a-Hf₀.₃₉Al₀.₃₇Lu₀.₂₄OxNy (N/(N+O) = 0.09) by ML-r2SCAN with HSE06's shift (remark: a learned potential made the glass; this method failed a lab check) → estimated Tauc gap 4.66 eV
amorphous P56La26Y18 oxide by ML-r2SCAN with HSE06's shift (remark: a learned potential made the glass; this method failed a lab check) → estimated Tauc gap 6.73 eV
a-As₇Se₈₃Te₁₀ by ML-r2SCAN with HSE06's shift (remark: a learned potential made the glass; this method failed a lab check) → estimated Tauc gap 1.22 eV
amorphous Zr40Mn36Ti24 oxide by ML-r2SCAN with HSE06's shift (remark: a learned potential made the glass; this method failed a lab check) → estimated Tauc gap 3.91 eV
a-Zr₀.₇₄La₀.₂₁Bi₀.₀₅O₁.₈₇ by ML-r2SCAN with HSE06's shift (remark: a learned potential made the glass; this method failed a lab check) → estimated Tauc gap 4.74 eV
a-Al₀.₆₂Si₀.₂₂B₀.₁₆O₁.₆₁ by ML-r2SCAN with HSE06's shift (remark: a learned potential made the glass; this method failed a lab check) → estimated Tauc gap 6.21 eV
a-Si₀.₆₅Al₀.₂₄P₀.₁₁O₁.₉₃₅ by ML-r2SCAN with HSE06's shift (remark: a learned potential made the glass; this method failed a lab check) → estimated Tauc gap 7.07 eV
a-Si₀.₈₄Hf₀.₁₆O₂ by ML-r2SCAN with HSE06's shift (remark: a learned potential made the glass; this method failed a lab check) → estimated Tauc gap 6.51 eV